Rough figures, taken from calculations and perturbed at random

Crystal; Symmetry; Case; Theory; Remark; Result
wurtzite GaN; P63mc; Be on Ga's site next to a vacancy of Ga; approximate DFT-HSE06; "Be_Ga–v_Ga(0) can rearrange into a lower defect; Be_Ga–v_Ga can rearrange into a lower defect"; transition level below conduction band (0/-1) 2.51 eV
alpha-Al2O3; R-3c; Hf on Al's site next to Y on Al's site; approximate DFT-HSE06; -; transition level above valence band (+1/0) 6.23 eV
tetragonal SrTiO3; I4/mcm, no. 140; complex formed by La on the Sr site and Mg on the Ti site; approximate DFT-HSE06; "sensitive to the host's soft mode; the perfect host can distort, which the reference lacks"; binding energy (positive if they attract) (Fermi level at the conduction band's bottom) -0.34 eV
cubic diamond (C); -; complex formed by a substitutional Al atom and a substitutional S atom; approximate DFT-HSE06; -; binding energy (positive if they attract) (between neutral defects) 3.84 eV
baddeleyite-type HfO2; -; complex formed by Al on the Hf site and Ba on the Hf site; approximate DFT-HSE06; "the host may rearrange around Al_Hf–Ba_Hf(-1); the host may rearrange around Ba_Hf(0)"; binding energy (positive if they attract) (Al_Hf(-1) + Ba_Hf(0) → Al_Hf–Ba_Hf(-1)) 1.88 eV
Ge; -; migration of the Bi_Ge–v_Ge pair, charge state -2, unpaired electrons: 1; approximate DFT-HSE06; "At the lowest form or the saddle a carrier is only weakly bound, and spreads over much of the supercell; The program warned of excitonic_instability at the lowest form or on the highest hop, so an electronic state may not be the lowest"; migration barrier (in all three dimensions) 1.38 eV
HfSiO4; I41/amd; La on Hf's site next to a vacancy of O; approximate DFT-HSE06; -; binding energy (positive if they attract) (La_Hf(-1) + v_O(-1) → La_Hf–v_O(-2)) 0.64 eV
monoclinic ZrO2; P21/c; Si on Zr's site next to Y on Zr's site; approximate DFT-HSE06; -; binding energy (positive if they attract) (Si_Zr(0) + Y_Zr(-1) → Si_Zr–Y_Zr(-1)) 0.62 eV
MgO; -; complex formed by B on the Mg site and Li on the Mg site; approximate DFT-HSE06; -; binding energy (positive if they attract) (between neutral defects) 6.18 eV
cubic Y2O3; Ia-3; Ca on Y's site next to Zr on Y's site; approximate DFT-HSE06; -; binding energy (positive if they attract) (between neutral defects) 4.91 eV
zinc-blende GaAs; F-43m; Te on As's site next to Zn on Ga's site; approximate DFT-HSE06; -; binding energy (positive if they attract) (Te_As(+1) + Zn_Ga(-1) → Te_As–Zn_Ga(0)) 0.36 eV
ordered Hf0.5Zr0.5O2; Pc, no. 7; complex formed by a missing Hf atom and a H interstitial, an ordered alloy; approximate DFT-HSE06; v_Hf can rearrange into a lower defect; binding energy (positive if they attract) (v_Hf(-4) + H_i(+1) → v_Hf–H_i(-3)) 2.11 eV
4H-SiC; P63mc; C on Si's site next to Ga on Si's site; approximate DFT-HSE06; -; binding energy (positive if they attract) (between neutral defects) 0.78 eV
bixbyite In2O3; -; complex formed by C on the O site and Sn on the In site; approximate DFT-HSE06; C_O–Sn_In(+5) may not be converged; transition level below conduction band (+5/+2) 0.32 eV
β-Ga2O3; C2/m; Fe on Ga's site next to Si on Ga's site; approximate DFT-HSE06; -; transition level above valence band (+2/+1) 0.87 eV
molybdenite (MoS2); P63/mmc, no. 194; complex formed by F on the S site and Ta on the Mo site; approximate DFT-HSE06; -; binding energy (positive if they attract) (F_S(+1) + Ta_Mo(-1) → F_S–Ta_Mo(0)) 1.12 eV
AlN; -; complex formed by Li on the Al site and Sc on the Al site; approximate DFT-HSE06; -; binding energy (positive if they attract) (Li_Al(-1) + Sc_Al(0) → Li_Al–Sc_Al(-1)) -0.13 eV
TiO2; I41/amd; Au migration by the interstitial mechanism, anatase, charge +3; approximate DFT-r2SCAN; -; migration barrier (in all three dimensions) 1.25 eV
Si; -; complex formed by a substitutional B atom and a Co interstitial; approximate DFT-HSE06; -; binding energy (positive if they attract) (B_Si(-1) + Co_i(+1) → B_Si–Co_i(0)) 0.51 eV
rhombohedral LaAlO3; R-3c; Ca on La's site next to interstitial H; approximate DFT-HSE06; -; transition level above valence band (+1/0) 0.42 eV
orthorhombic YF3; -; migration of the P interstitial, charge state -1; approximate DFT-HSE06; -; migration barrier (along [0 1 0]) 1.08 eV
ZnTe; F-43m; Al migration by the interstitial mechanism, zinc-blende, charge +1; approximate DFT-r2SCAN; -; migration barrier (in all three dimensions) 1.21 eV
rutile SnO2; P42/mnm, no. 136; complex formed by F on the O site and a missing O atom; approximate DFT-HSE06; -; transition level above valence band (+3/+1) 1.7 eV
wurtzite BeO; -; migration of the Ti interstitial, charge state +2, unpaired electrons: 2; approximate DFT-r2SCAN; -; migration barrier (within the (0 0 1) plane) 1.4 eV
fluorite CaF2; -; complex formed by a missing Ca atom and a F self-interstitial; approximate DFT-HSE06; -; binding energy (positive if they attract) (v_Ca(-1) + F_i(0) → v_Ca–F_i(-1)) 1.53 eV
GeO2; P3121; S migration by the vacancy mechanism, α-quartz, on O's site, paired with a vacancy of O, charge 0; approximate DFT-r2SCAN; "The program warned of excitonic_instability at the lowest form or on the highest hop, so an electronic state may not be the lowest; At the highest saddle the closed shell isn't the lowest electronic state"; migration barrier (along [0 0 1]) 3.66 eV
zircon-type ZrSiO4; -; migration of the Fe interstitial, charge state +3, unpaired electrons: 5; approximate DFT-r2SCAN; -; migration barrier (along [0 0 1]) 0.25 eV
rock salt TaC; -; migration of the Ru_Ta–v_Ta pair; approximate DFT-r2SCAN; The lowest form has the vacancy as far from the guest as the definition allows, so they may repel, and be kept together only by the definition; migration barrier (in all three dimensions) 4.68 eV
alpha-quartz SiO2; -; complex formed by As on the Si site and a missing O atom; approximate DFT-HSE06; the host may rearrange around As_Si–v_O(+1); binding energy (positive if they attract) (As_Si(+1) + v_O(0) → As_Si–v_O(+1)) 2.76 eV
GaSb; -; complex formed by Si on the Sb site and a missing Sb atom; approximate DFT-HSE06; "Si_Sb–v_Sb(-2) can rearrange into a lower defect; the host may rearrange around Si_Sb–v_Sb(-2); Si_Sb–v_Sb can rearrange into a lower defect; v_Sb(-1) can rearrange into a lower defect; v_Sb can rearrange into a lower defect"; binding energy (positive if they attract) (Si_Sb(-1) + v_Sb(-1) → Si_Sb–v_Sb(-2)) -0.26 eV
beta-Si3N4; -; complex formed by C on the Si site and an O interstitial; approximate DFT-HSE06; "some electrons of C_Si–O_i(-6) may be the host's own; C_Si–O_i(-6) may not be converged; C_Si–O_i can rearrange into a lower defect; C_Si(-4) can rearrange into a lower defect; some electrons of C_Si(-4) may be the host's own; C_Si(-4) may not be converged; the host may rearrange around O_i(-2)"; binding energy (positive if they attract) (Fermi level at the conduction band's bottom) -1.68 eV